According to ML-r²SCAN, Ba2PtSn3 (Fmmm) has a width of the photon-energy range with hyperbolic dispersion of 0.000 eV. According to ML-r²SCAN, PdAuSn4 (P4/mmm) has a width of the photon-energy range with hyperbolic dispersion of 0.000 eV. At the ML-r²SCAN level, ScTaAg (P4/nmm) shows a width of the photon-energy range with hyperbolic dispersion of 0.000 eV. According to ML-r²SCAN, YHf2Pt2In3 (Amm2) has a width of the photon-energy range with hyperbolic dispersion of 0.001 eV. According to ML-r²SCAN, LiPt3Be2 (P6mm) has a width of the photon-energy range with hyperbolic dispersion of 0.000 eV. At the ML-r²SCAN+rVV10 level, CaGa2SnSb (Pm) shows a width of the photon-energy range with hyperbolic dispersion of 0.004 eV. At the ML-r²SCAN level, Ba3Sr4Mg5V2In8 (P4/mmm) shows a width of the photon-energy range with hyperbolic dispersion of 0.000 eV. At the ML-r²SCAN level, SrMg9Ir2 (I41/amd) shows a width of the photon-energy range with hyperbolic dispersion of 0.000 eV. At the ML-r²SCAN level, Sr2MgPt4Zn3 (P4mm) shows a width of the photon-energy range with hyperbolic dispersion of 0.000 eV. At the ML-r²SCAN level, Rh5GaAl6 (Immm) shows a width of the photon-energy range with hyperbolic dispersion of 0.000 eV. At the ML-r²SCAN level, CuSn3 (I-42m) shows a width of the photon-energy range with hyperbolic dispersion of 0.000 eV. According to ML-r²SCAN+rVV10, Bi7Te2 (C2/m) has a width of the photon-energy range with hyperbolic dispersion of 0.000 eV. According to ML-r²SCAN, NbRh6Ge (Amm2) has a width of the photon-energy range with hyperbolic dispersion of 0.000 eV. At the ML-r²SCAN level, BaPtAl3 (P63/mmc) shows a width of the photon-energy range with hyperbolic dispersion of 0.000 eV. According to ML-r²SCAN, Y4Pt3 (R-3m) has a width of the photon-energy range with hyperbolic dispersion of 0.000 eV. According to ML-r²SCAN, La9Ga21Pd4Ru8 (Pm) has a width of the photon-energy range with hyperbolic dispersion of 0.000 eV. According to ML-r²SCAN, YCu2InGe (P4/nmm) has a width of the photon-energy range with hyperbolic dispersion of 0.000 eV. At the ML-r²SCAN level, LaHf4N6 (Cmcm) shows a width of the photon-energy range with hyperbolic dispersion of 0.545 eV. At the ML-r²SCAN level, GaPt3GeSi (Cmcm) shows a width of the photon-energy range with hyperbolic dispersion of 0.000 eV. According to ML-r²SCAN, TiIrAu (Imm2) has a width of the photon-energy range with hyperbolic dispersion of 0.000 eV. According to ML-r²SCAN, YLa3Ni4 (R-3m) has a width of the photon-energy range with hyperbolic dispersion of 0.000 eV. According to ML-r²SCAN, Zr6Ta3Ge14Rh4C (P1) has a width of the photon-energy range with hyperbolic dispersion of 0.000 eV. At the ML-r²SCAN level, BaYZnW3Au6 (Fmmm) shows a width of the photon-energy range with hyperbolic dispersion of 0.000 eV. According to ML-r²SCAN, Y3Cu4Si4 (Pmmn) has a width of the photon-energy range with hyperbolic dispersion of 0.000 eV.